Machine-learning estimates, not calculations

At the estimated HSE06 level, Ca on In's site next to interstitial F in bixbyite In2O3 (remark: shallow levels aren't counted) shows a ε(0/-1) above the valence band maximum of 0.9 eV. According to surrogate HSE06, interstitial Cu adjacent to a single F interstitial in rutile TiO2 (space group P42/mnm) (remark: shallow levels aren't counted) has a ε(+2/+1) above the valence band maximum of 0.68 eV. At the surrogate HSE06 level, a complex of a carbon atom at an interstitial site and interstitial potassium in β-Si3N4 (remark: shallow levels aren't counted) shows a 0/-1 level relative to the VBM of 3.1 eV. At the ML-HSE06 level, Mg replacing a Si atom beside B at a Si site in 3C-SiC (space group F-43m) (remark: shallow levels aren't counted) shows a transition level above valence band (-1/-2) of 1.2 eV. According to surrogate HSE06, the N_O-C_i complex in HfSiO4 (space group I41/amd) (remark: shallow levels aren't counted) has a transition level above valence band (+1/0) of 4.08 eV. According to surrogate HSE06, a complex of substitutional Ga on the Cd site and the F_Te substitutional defect at nearest-neighbour separation in zinc-blende CdTe (remark: shallow levels aren't counted) has a ε(+2/0) above the valence band maximum of 1.07 eV. According to ML-HSE06, a single S atom replacing N next to interstitial Co in w-AlN (remark: shallow levels aren't counted) has a (+1/0) level measured from the valence band maximum of 4.39 eV. At the ML-estimated HSE06 level, As substituting for O paired with Fe in place of one Zr atom in Hf0.5Zr0.5O2 in hafnia's polar orthorhombic form, with Hf and Zr in alternate (001) planes (remark: shallow levels aren't counted) shows a (0/-1) level measured from the valence band maximum of 2.81 eV. According to ML-predicted HSE06, Al on C's site next to Zn on C's site in diamond (remark: shallow levels aren't counted) has a thermodynamic -1/-2 level above the valence band of 4.88 eV. At the estimated HSE06 level, the nearest-neighbour configuration of Co at an interstitial site and Te occupying one Si site in silicon (remark: shallow levels aren't counted) shows a transition level above valence band (+2/+1) of 0.33 eV. According to ML-HSE06, a complex of Ga in place of one Zn atom and Sc substituting for Zn in zinc-blende ZnS (space group F-43m) (remark: shallow levels aren't counted) has a ε(+2/0) − E_V of 2.61 eV. At the ML-estimated HSE06 level, Si at a site normally held by Zr directly beside C on the Zr sublattice in m-ZrO2 (remark: shallow levels aren't counted) shows a transition level above valence band (-4/-5) of 5.09 eV. According to ML-estimated HSE06, Fe substituting for Hf and Sr occupying one Hf site on neighbouring sites in baddeleyite-type HfO2 (remark: shallow levels aren't counted) has a (-3/-4) level measured from the valence band maximum of 3.97 eV. According to ML-estimated HSE06, Si substituting for N in the first coordination shell of a single Li atom replacing Ga in wurtzite GaN (remark: shallow levels aren't counted) has a -1/-2 thermodynamic level (from VBM) of 2.32 eV. According to ML-estimated HSE06, P in place of one Ca atom paired with a Te_F substitution in CaF2 (space group Fm-3m) (remark: shallow levels aren't counted) has a ε(-2/-4) above the valence band maximum of 8.45 eV. At the ML-estimated HSE06 level, substitutional N on the Si site paired with Ga occupying one Si site at nearest-neighbour distance in SiGe, ordered as zinc blende (the real alloy is random) (remark: shallow levels aren't counted) shows a position of the 0/-1 level above the VBM of 0.71 eV.